In2Ge2O7(010)/BeSe(110), coincidence cell 2 / ML-r²SCAN+rVV10 with HSE06 band edges / VBM of In2Ge2O7 relative to BeSe -2.8 eV
amorphous 63SiO₂–25.3Y₂O₃–11.6Al₂O₃ (mol%) / an ML model of a learned potential / mass density 3.5 g/cc
non-crystalline Hf0.63La0.37OxNy (N/(N+O) = 0.44) / ML-r²SCAN+rVV10 (remark: a learned potential made the glass) / mass density 8.3 g/cc
In-doped hcp-Co at 450 K / ML-r2SCAN / segregation free energy at grain boundaries (ΔF_seg) -0.6 eV